crystal & space group & functional & ε$_{s}$ \\
\hline
Sr4SeS3 & P4/mmm & ML-r²SCAN & 10.7 \\
Ca3Sc2Ge3O12 & P21/m & ML-r²SCAN0 & 10.4 \\
MnO$_{42}$Rb$_{6}$Te$_{9}$Ti$_{5}$ & R$\bar{3}$m & ML-r²SCAN & 17.3 \\
TbCu3S3 & R-3 & ML-r²SCAN & 15.5 \\
B$_{4}$C$_{7}$Ca$_{2}$In$_{4}$ & P$\bar{1}$ & ML-r²SCAN & 18.4 \\
AuInMoS$_{4}$ & P2$_{1}$/c & ML-r²SCAN and r²SCAN+rVV10 & 11.6 \\
AgAlCr$_{4}$S$_{8}$ & F$\bar{4}$3m & ML-r²SCANh & 10.1 \\
Li5(FeF4)F4 & I-4 & ML-r²SCAN & 8.2 \\
Ba3DyTi3In6Mo2O24 & Pc & ML-r²SCAN and HSE06 & 31.2 \\
AlBiNi$_{2}$O$_{6}$ & R3 & ML-r²SCAN+U, with HSE06's ε∞ & 11.7 \\
sodium rhenate(VII) & P$\bar{1}$ & ML-r²SCAN+D4 & 5.16 \\
AuBaCaP & Cc & ML-r²SCAN and r²SCAN+rVV10 & 24.2 \\
MgMnSe$_{2}$ & P4/mmm & ML-r²SCAN & 21.6 \\
PRhTe & P2$_{1}$/c & ML-r²SCAN & 26.9 \\
HgMg$_{2}$Se$_{3}$ & Cmc2$_{1}$ & ML-HSEsol & 9.3 \\
DyMo$_{3}$O$_{13}$PSb & C2/c & ML-r²SCAN0 & 11.1 \\
PuS2 & R3m & ML-r²SCAN and r²SCAN+rVV10 & 22.2 \\
OSr$_{4}$Tl$_{2}$ & C2/m & ML-r²SCAN and r²SCAN+rVV10 & 22.0 \\
CoFe$_{2}$O$_{18}$P$_{2}$Sr$_{6}$V & P1 & ML-r²SCAN+U & 21.5 \\
Cu$_{3}$Ge$_{4}$Li$_{4}$Ru$_{8}$Sc$_{3}$Sn$_{6}$Zr$_{7}$ & Cm & ML-r²SCAN & 33.6 \\
Cl$_{6}$Mg$_{2}$Pb & P$\bar{3}$1m & ML-r²SCAN+D4 & 11.0 \\
SrRuBr6 & R3 & ML-r²SCAN and HSE06 & 7.2 \\
B$_{2}$O$_{23}$Ti$_{8}$Zn$_{4}$ & P1 & ML-r²SCAN & 24.2 \\
Li$_{2}$Se$_{3}$Sn$_{2}$ & P2$_{1}$/c & ML-r²SCAN and r²SCAN+rVV10 & 24.6 \\
ordered Rb$_{0.5}$Na$_{0.5}$YS$_{2}$ & P2$_{1}$ & ML-r²SCAN & 12.2 \\
CaYCuTe2Po & Cmcm & ML-r²SCAN and r²SCAN+rVV10 & 17.6 \\
Ba$_{9}$Br$_{4}$Ge$_{3}$O$_{32}$P$_{6}$Te$_{2}$ & Fmm2 & ML-r²SCAN & 12.2 \\
Ba$_{2}$NiO$_{6}$Te & P2$_{1}$/c & ML-r²SCAN+U and HSE06 & 15.6 \\
Mg$_{2}$O$_{3}$Zn & P$\bar{3}$m1 & ML-r²SCAN+D4 & 12.9 \\
Be$_{4}$CdCo$_{2}$Ge$_{2}$S$_{9}$ & R3 & ML-r²SCAN and r²SCAN+rVV10 & 10.4 \\
BaLi$_{2}$O$_{5}$ & Cmcm & ML-r²SCAN+U and HSE06 & 10.0 \\
MgBaSi2As4 & I-4 & ML-r²SCAN & 15.5 \\